Neural-network predictions:

With ML-DFT-r2SCAN, we obtain for a (100)-oriented surface of TiAlO3F (P4_2/m) an ionization potential of 8.29 eV.
With ML-r²SCAN+U, we obtain for the (100) surface of GaSbO4 (I41md) an ionization potential of 8.04 eV.
With ML-DFT-r2SCAN, we obtain for the (2-11) surface of K2Hg3Ga2S2Cl6 (P-1) an ionization potential of 6.13 eV.
Calculations on a (0001)-oriented surface of BiTmTe3 (R3m) with ML-r²SCAN+rVV10 (remark: 4f levels left out) yield an ionization potential of 5.65 eV.